These calculated values have been blurred a little, so none is exact

monoclinic HfO2 (No. 14), complex formed by a lanthanum atom occupying a hafnium lattice site and interstitial lithium by approximate HSE06 (remark: some electrons of La_Hf–Li_i(-1) may be the host's own) → charge-state transition level (0/−) referenced to the VBM 5.61 eV